Surrogate-model predictions

P42/mnm MoO2(001) on Pm-3m LiTl(100) was studied in ML-predicted r2SCAN+rVV10, where its interface separation energy equals 1.9 J m-2. Within ML-predicted r2SCAN+rVV10, tetragonal MnGa(001) covered by monoclinic Nb₂Se(001) is found to have an interface separation energy of 2.2 J m-2. Within ML-predicted r2SCAN+rVV10, P63/mmc Pt2Si3(10-10) on C2/m Gd3BiO3(100) (remark: this method failed a lab check: work of separation) is found to have an interface separation energy of 1.6 J m-2. TiAl3-type NbGa₃(112) covered by Co2Si-type Ni₂Ge(100) was studied in ML-predicted r2SCAN+rVV10, where its interface separation energy equals 2.8 J m-2. CsCl-type VTc(100) covered by tetragonal NbP(001) was studied in ML-predicted r2SCAN+rVV10, where its interface separation energy equals 4.6 J m-2. Within ML-predicted r2SCAN+rVV10, tetragonal Hf₂Si(101) covered by MAX-phase V₂GaC(101̄0) is found to have an interface separation energy of 2.4 J m-2. Within ML-predicted r2SCAN+rVV10, hexagonal Ta₄AlC₃(0001) covered by orthorhombic Cu₃Sn(001) is found to have an interface separation energy of 3.4 J m-2. a Pb(111) coating on B-ended HfB₂(0001) was studied in ML-predicted r2SCAN+rVV10 (remark: this method has passed no lab check, and failed one on pairs that react), where its work of interfacial separation per unit area equals 2.2 J m-2.